Compound & Symmetry & Method & Remark & Result \\
\hline
KCaPO$_{4}$·8H$_{2}$O & Amm2 & ML-r²SCAN+rVV10 & - & electron effective mass 0.5 electron masses \\
interface of In$_{0.25}$Al$_{0.75}$As$_{0.8125}$Sb$_{0.1875}$ with GaSb$_{0.1875}$As$_{0.8125}$, strained to InP (001) & - & ML-HSE06 + SOC & this method failed a lab check & hole barrier from the first layer into the second -0.5 eV \\